Machine-learning estimates for real and hypothetical materials (not first-principles results)

amorphous As35Se32Si22Te11
functional: ML-r²SCAN+rVV10
remark: a learned potential made the glass
mass density (ρ): 4.00 g cm⁻³

calcium metavanadate (C2/m, #12), (20-1) facet, from the bulk band edges
functional: ML-r²SCAN
valence band maximum below the vacuum level: 9.17 eV

Mn solute in Pt at 750 K
functional: ML-r²SCAN
Gibbs energy of GB segregation: 0.09 eV

In0.625Ga0.375As0.5625P0.4375/In0.375Al0.625As0.6875Sb0.3125 heterojunction grown on In0.375Al0.625As(001)
functional: ML-HSE06 + SOC
remark: this method failed a lab check
Ev(In0.625Ga0.375As0.5625P0.4375) - Ev(In0.375Al0.625As0.6875Sb0.3125): -0.34 eV

Tl3WTe4 (Pnma), (011) surface
functional: ML-r²SCAN
valence band maximum below the vacuum level: 4.61 eV

Zr3CuAl2O (Fd-3m), Al and Cu on each other's sites, charge: 0
functional: ML-r²SCAN
antisite pair formation energy (nearby sites): 0.97 eV

ordered Ga0.5In0.5 (Pm-3m, #221)
functional: ML-r²SCAN
Drude plasma energy ħΩ_p: 9.91 eV

Ca2AlB3Se8 (P2/c, #13)
functional: ML-r²SCAN
remark: without LO-TO splitting
highest optical phonon frequency at Γ: 710 cm⁻¹

DyPaO4 (C2/c, #15)
functional: ML-r²SCAN
remark: without LO-TO splitting
highest optical phonon frequency at Γ: 664 cm⁻¹

cubic AlP(100)/monoclinic HfZrO4(001) [ferroelectric hafnia (100)] heterojunction
functional: ML-r²SCAN+rVV10 with HSE06 band edges
Ev(AlP) - Ev(HfZrO4): 3.14 eV

SrCdB8O14 (Pm, #6)
functional: ML-r²SCAN
static dielectric constant κ: 7.4

Cu2Au4GaSb (R-3m, #166)
functional: ML-r²SCAN
heat of formation: 0.02 eV atom⁻¹

amorphous As26S63Se11
functional: ML-r²SCAN+rVV10
remark: a learned potential made the glass
mass density (ρ): 2.96 g cm⁻³

amorphous Mg56Ge30In9Zn5 oxide
functional: ML-r²SCAN+rVV10
remark: a learned potential made the glass
Young modulus: 108 GPa

caesium cobaltinitrite (Fm-3, #202)
functional: ML-HSE06
estimated E_gap: 4.43 eV

K2HgGeS4 (I-42m)
functional: ML-HSEsol
static dielectric constant κ: 9.2